Compound & Space group & Method & Result \\
\hline
Na$_{3}$La$_{2}$ScSe$_{6}$ & C2/m & ML-DFT (r2SCAN) & electronic permittivity 5.63 \\
ordered Cs$_{1.75}$Na$_{0.25}$Cr$_{4}$O$_{13}$ & P2$_{1}$2$_{1}$2$_{1}$ & ML-hybrid DFT (HSE06) & electronic permittivity 2.81 \\
Ba2Ca3Bi4 & P21/c & ML-DFT (r2SCAN) & electronic permittivity by r2SCAN 13.3 \\
CuZn(SO$_{4}$)$_{2}$ & C2/m & ML-r²SCAN and r²SCAN+rVV10 & electronic permittivity 3.32 \\
Rb3O(CO2) & I4cm & ML-hybrid DFT (HSE06) & electronic permittivity 2.49 \\
Mg8In3Ga5Te20 & P1 & ML-DFT (r2SCAN) & electronic permittivity by r2SCAN 6.92 \\
Cu$_{8}$Ti$_{15}$SiO$_{40}$ & P1 & ML-DFT (r2SCAN) & electronic permittivity 5.71 \\
Ag$_{2}$CdCoF$_{7}$ & Imma & ML-hybrid DFT (HSE06) & electronic permittivity 2.76 \\
Na$_{2}$MnO$_{2}$(BO$_{3}$) & Cmcm & ML-hybrid DFT (HSE06) & electronic permittivity 2.90 \\
BaSiS3 & C2/m & ML-hybrid DFT (HSE06) & electronic permittivity 4.45 \\
TaPO$_{5}$ & P2$_{1}$2$_{1}$2$_{1}$ & ML-DFT (r2SCAN) & electronic permittivity by r2SCAN 3.47 \\
LiAuCl$_{4}$ & C2/c & ML-r²SCAN and r²SCAN+rVV10 & electronic permittivity 3.71 \\
CaTi(AsO$_{4}$)$_{2}$ & C2/m & ML-hybrid DFT (HSE06) & electronic permittivity 3.44 \\
Ac2Si2O5Se2 & I4/mmm & ML-hybrid DFT (HSE06) & electronic permittivity 4.05 \\
Li$_{5}$FeO$_{4}$ & P-1 & ML-hybrid DFT (HSE06) & electronic permittivity 3.09 \\
Sr2ZnN2 & I4/mmm & ML-DFT (r2SCAN) & electronic permittivity 5.59 \\
Tl$_{2}$InTaS$_{5}$ & C2/m & ML-hybrid DFT (HSE06) & electronic permittivity 8.2 \\
Zn$_{3}$Mn$_{9}$O$_{16}$ & P-4m2 & ML-r²SCAN+U and HSE06 & electronic permittivity 4.61 \\
K3Si3Ag6AuS11 & Cmc21 & ML-hybrid DFT (HSE06) & electronic permittivity 4.93 \\
La$_{3}$AgSiS$_{7}$ & I-4m2 & ML-r²SCAN and r²SCAN+rVV10 & electronic permittivity 6.37 \\
SrCuCrF$_{7}$ & Pnma & ML-r²SCAN+U and HSE06 & electronic permittivity 2.33 \\
Ga$_{3}$SbAs$_{2}$ & I-42d & ML-r²SCAN and r²SCAN+rVV10 & electronic permittivity 12.7 \\
K3NaSr12Li4O16 & Imm2 & ML-DFT (r2SCAN) & electronic permittivity by r2SCAN 3.29 \\
Pb$_{3}$HfO$_{6}$ & R3 & ML-hybrid DFT (HSE06) & electronic permittivity 5.64 \\
ordered W$_{6}$PoSe$_{5.5}$S$_{5.5}$ & P3 & ML-DFT (r2SCAN) & electronic permittivity by r2SCAN 11.3 \\
Cs$_{4}$Tc$_{2}$O$_{9}$ & P4/n & ML-r²SCAN0 & electronic permittivity 2.64 \\
Rb2LiAlF6 & Fm-3m & ML-DFT (r2SCAN) & electronic permittivity 2.11 \\
Ca$_{2}$AlNbO$_{6}$ & Fm-3m & ML-hybrid DFT (HSE06) & electronic permittivity 4.00 \\
BaTlF$_{5}$ & Pbcm & ML-DFT (r2SCAN) & electronic permittivity 2.70 \\
RbOCN & P2$_{1}$/c & ML-hybrid DFT (HSE06) & electronic permittivity 2.30 \\
Ra3WO5Cl2 & Cmcm & ML-DFT (r2SCAN) & electronic permittivity 3.27 \\
Ba$_{3}$FeNb$_{2}$O$_{9}$ & P-3m1 & ML-r²SCANh & electronic permittivity 4.99 \\